Predictions of a model fitted to DFT for known or invented materials

Lu3Y3Ge3N10 [P-1], neutral missing N atom (v_N), under nitrogen-rich conditions
functional: ML-DFT-r2SCAN
defect formation energy: 1.96 eV

AgSbSi [Pnma], neutral Sb vacancy, Sb-rich
functional: ML-r²SCAN+rVV10
defect formation energy: 1.49 eV

In4Sb3N [P-43m], neutral missing N atom (v_N), under nitrogen-rich conditions
functional: ML-r²SCAN+rVV10
defect formation energy: 0.52 eV

Bi9Sn4VTe4S18 [P4/mmm], neutral missing S atom (Va_S), under sulfur-rich conditions
functional: ML-r²SCAN+rVV10
defect formation energy: 1.27 eV

C26H24N2O4 [P-1], neutral missing H atom (v_H), under hydrogen-rich conditions
functional: ML-DFT-r2SCAN
defect formation energy: 1.88 eV

Pu2AlSi2 [Immm], neutral Si vacancy, Si-rich
functional: ML-DFT-r2SCAN
defect formation energy: 2.12 eV

cobalt monophosphide [F-43m], neutral missing P atom (v_P), under phosphorus-rich conditions
functional: ML-DFT-r2SCAN
defect formation energy: 1.95 eV

Co5Sm2B2 [Cmcm], neutral missing Sm atom (v_Sm), under samarium-rich conditions
functional: ML-DFT-r2SCAN
defect formation energy: 2.83 eV

CoZn4 [I4/m], neutral missing Zn atom (v_Zn), under zinc-rich conditions
functional: ML-DFT-r2SCAN
defect formation energy: 0.44 eV

Li6MgHf2Zr2N8 [R-3m], neutral N vacancy, N-rich
functional: ML-DFT-r2SCAN
defect formation energy: 4.27 eV

CoPo [F-43m], neutral missing Co atom (v_Co), under cobalt-rich conditions
functional: ML-r²SCAN+rVV10
defect formation energy: 0.02 eV

Ti2SrO5 [Pbam], neutral missing Ti atom (v_Ti), under titanium-rich conditions
functional: ML-DFT-r2SCAN
defect formation energy: 13.72 eV

Ti4GeSi3 [P21/m], neutral missing Ti atom (v_Ti), under titanium-rich conditions
functional: ML-DFT-r2SCAN
defect formation energy: 2.97 eV

La2MgPtO6 [R-3], neutral O vacancy, O-rich
functional: ML-DFT-r2SCAN
defect formation energy: 3.47 eV

Sn2Mg2As3P [C2], neutral missing P atom (v_P), under phosphorus-rich conditions
functional: ML-DFT-r2SCAN
defect formation energy: 2.27 eV

W2ZrO7 [R3], neutral missing W atom (v_W), under tungsten-rich conditions
functional: ML-DFT-r2SCAN
defect formation energy: 2.21 eV

Mn8Zr3Hf [R3m], neutral missing Hf atom (v_Hf), under hafnium-rich conditions
functional: ML-DFT-r2SCAN
defect formation energy: 3.64 eV

Pt2Zr [I41/amd], neutral missing Zr atom (v_Zr), under zirconium-rich conditions
functional: ML-DFT-r2SCAN
defect formation energy: 4.16 eV

Lu2Zr3Ag6Te9 [R3m], neutral Lu vacancy, Lu-rich
functional: ML-DFT-r2SCAN
defect formation energy: 2.18 eV

MoIn2O5 [Immm], neutral missing In atom (v_In), under indium-rich conditions
functional: ML-r²SCAN+U
defect formation energy: 2.19 eV

MgZn2Si3Ag6Se12 [I-42m], neutral missing Ag atom (v_Ag), under silver-rich conditions
functional: ML-r²SCAN+rVV10
defect formation energy: 0.35 eV

Ti16Ge5N12 [P-6m2], neutral missing N atom (v_N), under nitrogen-rich conditions
functional: ML-DFT-r2SCAN
defect formation energy: 2.76 eV

Ga4GeSb2Se [I-42m], neutral missing Se atom (v_Se), under selenium-rich conditions
functional: ML-r²SCAN+rVV10
defect formation energy: 3.54 eV

Ti5Te6 [P-3m1], neutral missing Te atom (v_Te), under tellurium-rich conditions
functional: ML-r²SCAN+rVV10
defect formation energy: 3.38 eV